Estimated by a model fitted to DFT

rhombohedral Ni₃Se₂ (011̄2) with a TiSi₂ (010) [Cmcm] overlayer / ML-predicted r2SCAN+rVV10 / work of separation 2.3 J/m²
hexagonal CdSe (112̄0) with a cubic CsHgF₃ (100) overlayer / ML-predicted r2SCAN+rVV10 / work of separation 0.97 J/m²
trigonal Ti₃O (0001) with a hexagonal NdGa₂ (0001) overlayer / ML-predicted r2SCAN+rVV10 / work of separation 3.08 J/m²
hexagonal Zr₃Al₃C₅ (0001) with a body-centered tetragonal In (001) overlayer / ML-predicted r2SCAN+rVV10 / work of separation 1.63 J/m²
Fddd TiSi2(001) on P63/mmc Ti2GaN(0001) / ML-predicted r2SCAN+rVV10 / work of separation 4.44 J/m²
rhombohedral BaTiF₆ (112̄0) with a bcc Nb (110) overlayer / ML-predicted r2SCAN+rVV10 (remark: this method failed a lab check: work of separation) / work of separation 0.81 J/m²
stannite Ag₂ZnSnS₄ (001) with a rhombohedral CaCN₂ (011̄2) overlayer / ML-predicted r2SCAN+rVV10 / work of separation 0.55 J/m²
cubic BAs (110) with a hexagonal WN (101̄2) overlayer / ML-predicted r2SCAN+rVV10 (remark: this method failed a lab check: work of separation) / work of separation 3.03 J/m²